Task: estimate the ML-HSE06+SOC result for the InAlAs (31.25% In)/AlAsP (37.5% P) heterojunction on a (001) GaAs0.75Sb0.25 substrate (remark: this method failed a lab check).
Answer: E_v(In0.3125Al0.6875As) - E_v(AlAs0.625P0.375) 0.24 eV

Q: What does ML-HSE06+SOC give for AlAs0.8125Sb0.1875/Al0.1875Ga0.8125As on ZnSe0.8125Te0.1875(110) (remark: this method failed a lab check)?
A: The E_v(AlAs0.8125Sb0.1875) - E_v(Al0.1875Ga0.8125As) is -0.16 eV.

Task: estimate the ML-HSE06+SOC result for the InAlP (50% In)/InAlAs (56.25% In) heterojunction on a (001) GaAs substrate (remark: this method failed a lab check).
Answer: E_v(In0.5Al0.5P) - E_v(In0.5625Al0.4375As) -0.72 eV

Q: What does ML-HSE06+SOC give for the SiGe (93.75% Ge)/SiGe (71.875% Ge) heterojunction on a (001) Ge substrate (remark: this method failed a lab check)?
A: The E_v(Si0.0625Ge0.9375) - E_v(Si0.28125Ge0.71875) is 0.13 eV.

Task: estimate the ML-HSE06+SOC result for the InAlAs (18.75% In)/In0.0625Al0.3125Ga0.625P heterojunction on a (001) GaAs substrate (remark: this method failed a lab check).
Answer: E_v(In0.1875Al0.8125As) - E_v(In0.0625Al0.3125Ga0.625P) 0.12 eV

Q: What does ML-HSE06+SOC give for In0.3125Ga0.6875P/Al0.5Ga0.5As on GaAs(110) (remark: this method failed a lab check)?
A: The E_v(In0.3125Ga0.6875P) - E_v(Al0.5Ga0.5As) is -0.14 eV.

Q: What does ML-HSE06+SOC give for the SiSn (3.125% Sn)/SiGe (12.5% Ge) heterojunction on a (001) Ge substrate (remark: this method failed a lab check)?
A: The E_v(Si0.96875Sn0.03125) - E_v(Si0.875Ge0.125) is -0.03 eV.

Q: What does ML-HSE06+SOC give for the GaAsP (25% P)/GaAsP (87.5% P) heterojunction on a (001) Al0.1875Ga0.8125P substrate (remark: this method failed a lab check)?
A: The E_v(GaAs0.75P0.25) - E_v(GaAs0.125P0.875) is 0.46 eV.

Task: estimate the ML-HSE06+SOC result for Al0.6875Ga0.3125Sb/Hg0.25Cd0.75S0.125Se0.875 on InP(110) (remark: this method failed a lab check).
Answer: E_v(Al0.6875Ga0.3125Sb) - E_v(Hg0.25Cd0.75S0.125Se0.875) 1.22 eV

Task: estimate the ML-HSE06+SOC result for the In0.1875Ga0.8125As0.25Sb0.75/MgSeTe (25% Te) heterojunction on a (001) InP substrate (remark: this method failed a lab check).
Answer: E_v(In0.1875Ga0.8125As0.25Sb0.75) - E_v(MgSe0.75Te0.25) 1.87 eV

Q: What does ML-HSE06+SOC give for the GeSn (3.125% Sn)/SiGe (87.5% Ge) heterojunction on a (001) GaAs substrate (remark: this method failed a lab check)?
A: The E_v(Ge0.96875Sn0.03125) - E_v(Si0.125Ge0.875) is 0.17 eV.

Task: estimate the ML-HSE06+SOC result for the Hg0.375Cd0.125Mg0.5Te/ZnCdTe (37.5% Zn) heterojunction on a (001) Zn0.0625Mg0.9375Te substrate (remark: this method failed a lab check).
Answer: E_v(Hg0.375Cd0.125Mg0.5Te) - E_v(Zn0.375Cd0.625Te) -0.14 eV

Q: What does ML-HSE06+SOC give for the InAlSb (31.25% In)/In0.6875Al0.3125P0.5Sb0.5 heterojunction on a (001) InP substrate (remark: this method failed a lab check)?
A: The E_v(In0.3125Al0.6875Sb) - E_v(In0.6875Al0.3125P0.5Sb0.5) is 0.43 eV.

Task: estimate the ML-HSE06+SOC result for the In0.25Ga0.75As0.625P0.375/In0.4375Ga0.5625As0.9375P0.0625 heterojunction on a (110) GaAs substrate (remark: this method failed a lab check).
Answer: E_v(In0.25Ga0.75As0.625P0.375) - E_v(In0.4375Ga0.5625As0.9375P0.0625) -0.28 eV

Q: What does ML-HSE06+SOC give for In0.3125Ga0.6875Sb/Al0.6875Ga0.3125P0.125Sb0.875 on GaSb(001) (remark: this method failed a lab check)?
A: The E_v(In0.3125Ga0.6875Sb) - E_v(Al0.6875Ga0.3125P0.125Sb0.875) is 0.47 eV.

Q: What does ML-HSE06+SOC give for the AlGaN (18.75% Al)/InAlN (6.25% In) heterojunction on a (10−10) ZnO substrate (remark: this method failed a lab check)?
A: The E_v(Al0.1875Ga0.8125N) - E_v(In0.0625Al0.9375N) is 0.40 eV.

Task: estimate the ML-HSE06+SOC result for the GaAsSb (81.25% Sb)/In0.125Ga0.875As0.75P0.25 heterojunction on a (001) GaAs0.4375Sb0.5625 substrate (remark: this method failed a lab check).
Answer: E_v(GaAs0.1875Sb0.8125) - E_v(In0.125Ga0.875As0.75P0.25) 0.53 eV

Q: What does ML-HSE06+SOC give for the In0.0625Ga0.9375As0.75P0.25/GaAsP (37.5% P) heterojunction on a (001) GaAs substrate (remark: this method failed a lab check)?
A: The E_v(In0.0625Ga0.9375As0.75P0.25) - E_v(GaAs0.625P0.375) is 0.03 eV.

Task: estimate the ML-HSE06+SOC result for the aluminum arsenide/HgCdSe (18.75% Hg) heterojunction on a (001) AlSb substrate (remark: this method failed a lab check).
Answer: E_v(AlAs) - E_v(Hg0.1875Cd0.8125Se) 0.54 eV

Q: What does ML-HSE06+SOC give for the InGaAs (93.75% In)/AlGaSb (93.75% Al) heterojunction on a (001) In0.375Ga0.625As substrate (remark: this method failed a lab check)?
A: The E_v(In0.9375Ga0.0625As) - E_v(Al0.9375Ga0.0625Sb) is -0.39 eV.

Q: What does ML-HSE06+SOC give for InSb/CdS0.25Se0.75 on GaSb(110) (remark: this method failed a lab check)?
A: The E_v(InSb) - E_v(CdS0.25Se0.75) is 1.88 eV.

Task: estimate the ML-HSE06+SOC result for the aluminum arsenide/In0.875Al0.0625Ga0.0625P heterojunction on a (110) Hg0.5625Zn0.4375S substrate (remark: this method failed a lab check).
Answer: E_v(AlAs) - E_v(In0.875Al0.0625Ga0.0625P) -0.16 eV

Q: What does ML-HSE06+SOC give for the SiGe (96.875% Ge)/AlAsP (43.75% P) heterojunction on a (001) Si0.25Ge0.75 substrate (remark: this method failed a lab check)?
A: The E_v(Si0.03125Ge0.96875) - E_v(AlAs0.5625P0.4375) is 1.40 eV.

Q: What does ML-HSE06+SOC give for the In0.25Ga0.75As0.1875Sb0.8125/In0.6875Al0.3125As0.75Sb0.25 heterojunction on a (001) Al0.9375Ga0.0625Sb substrate (remark: this method failed a lab check)?
A: The E_v(In0.25Ga0.75As0.1875Sb0.8125) - E_v(In0.6875Al0.3125As0.75Sb0.25) is 0.40 eV.

Task: estimate the ML-HSE06+SOC result for the SiGe (53.125% Ge)/SiGe (31.25% Ge) heterojunction on a (001) Si substrate (remark: this method failed a lab check).
Answer: E_v(Si0.46875Ge0.53125) - E_v(Si0.6875Ge0.3125) 0.23 eV

Task: estimate the ML-HSE06+SOC result for the In0.75Al0.1875Ga0.0625As0.75Sb0.25/In0.25Al0.25Ga0.5As0.25Sb0.75 heterojunction on a (001) CdTe substrate (remark: this method failed a lab check).
Answer: E_v(In0.75Al0.1875Ga0.0625As0.75Sb0.25) - E_v(In0.25Al0.25Ga0.5As0.25Sb0.75) -0.18 eV

Q: What does ML-HSE06+SOC give for the gallium arsenide/Zn0.125Mg0.875S0.875Se0.125 heterojunction on a (001) GaAs substrate (remark: this method failed a lab check)?
A: The E_v(GaAs) - E_v(Zn0.125Mg0.875S0.875Se0.125) is 2.25 eV.

Q: What does ML-HSE06+SOC give for the Al0.25Ga0.75As0.8125P0.1875/Al0.9375Ga0.0625As0.625P0.375 heterojunction on a (001) GaAs substrate (remark: this method failed a lab check)?
A: The E_v(Al0.25Ga0.75As0.8125P0.1875) - E_v(Al0.9375Ga0.0625As0.625P0.375) is 0.47 eV.

Q: What does ML-HSE06+SOC give for the InGaAs (50% In)/GaAsSb (81.25% Sb) heterojunction on a (001) InAs0.3125P0.6875 substrate (remark: this method failed a lab check)?
A: The E_v(In0.5Ga0.5As) - E_v(GaAs0.1875Sb0.8125) is -0.55 eV.

Task: estimate the ML-HSE06+SOC result for the indium arsenide/In0.5Al0.1875Ga0.3125P heterojunction on a (001) Si substrate (remark: this method failed a lab check).
Answer: E_v(InAs) - E_v(In0.5Al0.1875Ga0.3125P) 0.91 eV

Q: What does ML-HSE06+SOC give for the gallium phosphide/In0.0625Al0.875Ga0.0625P heterojunction on a (001) GaAs substrate (remark: this method failed a lab check)?
A: The E_v(GaP) - E_v(In0.0625Al0.875Ga0.0625P) is 0.54 eV.

Q: What does ML-HSE06+SOC give for the InGaAs (50% In)/SiGe (59.375% Ge) heterojunction on a (110) Si0.63Ge0.37 substrate (remark: this method failed a lab check)?
A: The E_v(In0.5Ga0.5As) - E_v(Si0.40625Ge0.59375) is 0.09 eV.